Learned estimates of DFT results for possibly hypothetical materials

According to ML-r2SCAN, Cu2ZnSiS4 (I-42m) has a ΔH_f of -0.67 eV per atom.

According to ML-r2SCAN, Sr2Si (distrontium silicide) (P6_3/mmc, No. 194) has a ΔH_f of -0.37 eV per atom.

At the ML-r2SCAN level, GaCuEr3S7 (P6_3, No. 173) shows a ΔH_f of -1.70 eV per atom.

At the ML-r2SCAN level, Zr4C2Bi (R-3m, No. 166) shows a ΔH_f of -0.72 eV per atom.

At the ML-HSE06 level, RhH2O2 (C2/c, No. 15) shows a ΔH_f of -0.79 eV per atom.

According to ML-r2SCAN, Zr4Mg4Ge7BO28 (P1, No. 1) has a ΔH_f of -2.57 eV per atom.

At the ML-r2SCAN level, VCo2Ba2 (C2/c, No. 15) shows a ΔH_f of 0.26 eV per atom.

At the ML-r2SCAN level, Ir2CoSi (Pnma, No. 62) shows a ΔH_f of -0.31 eV per atom.

At the ML-r2SCAN level, Ta2CdN4 (Pm, No. 6) shows a ΔH_f of -0.82 eV per atom.

According to ML-r2SCAN, PdCu4AuSb (I4/mmm) has a ΔH_f of -0.05 eV per atom.

At the ML-r²SCAN+U level, V6Mg4Ca5O24 (I4_122, No. 98) shows a ΔH_f of -2.96 eV per atom.

At the ML-r²SCAN+rVV10 level, C4H18N2O9P2 (P-1) shows a ΔH_f of -0.93 eV per atom.